Properties predicted by machine learning for known or invented materials:

[ML-r²SCAN+D3] glassy As41Si6Se26S27 (remark: a learned potential made the glass): estimated E_g excluding tail states = 1.89 eV
[ML-HSE] amorphous As59Al34Sr7 oxide (remark: a learned potential made the glass): estimated band gap (tail states included) = 4.74 eV